Machine-learning estimates for possibly hypothetical materials (not first-principles results).

Formula; Space group; Functional; VB1–VB2 splitting in the spin channel of the VBM [eV]
Rb₂V₂OsS₂Cl₈; P1̄; ML-r2SCAN+rVV10; 0.048
KCeSSe; P3̄m1; ML-r2SCAN+rVV10; 1.125
La₂Cu₂O₅ (lanthanum copper oxide); C2/m; ML-DFT-r2SCAN; 0.058
AgYMo₂O₈ (silver yttrium molybdenum oxide); I4̄; ML-r2SCAN+U; 0.047
Cs₃KNp₂Se₆ (cesium potassium neptunium selenide); C2/m; ML-r2SCAN+rVV10; 0.015
GdCu₂O₄ (gadolinium copper oxide); I4₁/a; ML-DFT-r2SCAN; 0.370
MgMn₂(CuO₄)₂F₂; P1; ML-r2SCAN+U; 0.076
Cu2SiTe2S; Cmc21; ML-DFT-r2SCAN; 0.062
Sr2CrNbO6; Fm-3m; ML-r2SCAN+U; 0.297
Ge₂₄H₃₂FeN₈O₄; P1̄; ML-r2SCAN+rVV10; 0.548
Na₄Ce₂PmI₁₅ (sodium cerium promethium iodide); Pc; ML-r2SCAN+rVV10; 0.005
CaCo2Mn4O12; C2; ML-r2SCAN+U+rVV10; 0.099
La3OsO7; Cmcm; ML-DFT-r2SCAN; 0.004
Bi₂PbFeO₆ (bismuth lead iron oxide); C2/c; ML-r2SCAN+U; 0.081
Ra2CoNbO6; I4/mmm; ML-DFT-r2SCAN; 0.001
CaMnSn₂F₈ (calcium manganese tin fluoride); C2/m; ML-r2SCAN+U; 0.180
Cs2Re2PdCl10; I212121; ML-r2SCAN+rVV10; 0.018
Zn₃Cu₃(PO₄)₄; P2₁/c; ML-DFT-r2SCAN; 0.003
Sc₂Cr₂TiO₈ (scandium chromium titanium oxide); C2/m; ML-DFT-r2SCAN; 0.040
Ce(CN₂)F; Cmcm; ML-DFT-r2SCAN; 0.000
P₂₀H₂₆CuN₄O₈; P1̄; ML-r2SCAN+rVV10; 0.470
SrMnTe₂ (strontium manganese telluride); P2₁/c; ML-r2SCAN+rVV10; 0.007
Fe₇In(PO₄)₈; P1; ML-r2SCAN+U; 0.041
CuYO₃ (copper yttrium oxide); P2₁/m; ML-r2SCAN+U; 0.102